Neural-network predictions for materials that may not exist

We ran ML-DFT-r2SCAN on LaNbRu in P4/nmm and found that its electrical resistivity at 300 K is 51 uOhm cm.